Estimated by a model fitted to DFT

1. film of β-Mo2N(101) on tetragonal ZrAl3(001): ML-predicted r2SCAN+rVV10 work per unit area to separate the interface into two free surfaces 4.14 J m-2
2. Fm-3m AcH2(111) on P-6m2 LiPd(10-10): ML-predicted r2SCAN+rVV10 work per unit area to separate the interface into two free surfaces 2.28 J m-2
3. film of trigonal TiTe2(0001) on tetragonal CaHCl(001): ML-predicted r2SCAN+rVV10 (remark: this method failed a lab check: work of separation) work per unit area to separate the interface into two free surfaces 0.19 J m-2
4. film of CsCl-type YbPd(110) on orthorhombic W2C(111): ML-predicted r2SCAN+rVV10 work per unit area to separate the interface into two free surfaces 2.88 J m-2